Calculated results with some random noise added

[approximate DFT-r2SCAN] Al2O3 [R-3c], Ru migration by the interstitial mechanism, corundum, charge +1, unpaired electrons: 1: (0 0 1) in-plane migration barrier = 2.7 eV
[approximate DFT-HSE06] gallium mononitride (GaN) [P6_3mc], iron diffusing interstitially, wurtzite, +2 charge state, unpaired electrons: 4: (0 0 1) in-plane migration barrier = 1.19 eV
[approximate DFT-HSE06] monoclinic zirconium oxide, aluminum–gallium defect pair (AlZr–GaZr) (remark: the host may rearrange around Al_Zr–Ga_Zr(+1)): trap level Et − Ev (0/1+) = 0.49 eV
[approximate DFT-HSE06] beta-trisilicon tetranitride, carbon–hafnium defect pair (CSi–HfSi): association energy (C_Si[2−] + Hf_Si[0] → (C_Si-Hf_Si)[2−], positive = bound) = 1.68 eV
[approximate DFT-HSE06] InGaZnO4 [P2/m], Li on Zn's site next to a vacancy of In, an ordered alloy (remark: Li_Zn–v_In(-4) may not be converged; Li_Zn–v_In can rearrange into a lower defect): association energy (n-type limit, EF = Ec, positive = bound) = -0.91 eV
[approximate DFT-HSE06] baddeleyite-type hafnium dioxide, sulfur–titanium defect pair (SO–TiHf): trap level Et − Ev (1−/0) = 3.83 eV
[approximate DFT-HSE06] hexagonal lanthanum(III) oxide [P-3m1], hafnium–yttrium defect pair (HfLa–YLa) (remark: a level of Y_La(-1) may be missing): association energy (n-type limit, EF = Ec, positive = bound) = 0 eV
[approximate DFT-HSE06] cubic yttrium(III) oxide, germanium–nitrogen defect pair (GeY–NO): association energy (Ge_Y[1+] + N_O[2+] → (Ge_Y-N_O)[3+], positive = bound) = 0.71 eV